Estimated by a model fitted to DFT

cubic gallium arsenide, (N_As–Cr_i) defect complex / ML-HSE06 / binding energy for (N_As–Cr_i)^0 from N_As^0 + Cr_i^0 (positive means attraction): 0.44 eV
HfO2 in Pca21, interstitial Be next to interstitial O / estimated HSE06 / binding energy for (Be_i–O_i)^-2 from Be_i^0 + O_i^-2 (positive means attraction): 0.48 eV
α-quartz germanium dioxide, (Zn_Ge–F_i) defect complex / ML-estimated HSE06 / binding energy for neutral defects (positive means attraction): 1.01 eV
ceria (CeO2), (Mg_Ce–Cr_i) defect complex / ML-HSE06 / binding energy for (Mg_Ce–Cr_i)^-1 from Mg_Ce^-2 + Cr_i^+1 (positive means attraction): 1.26 eV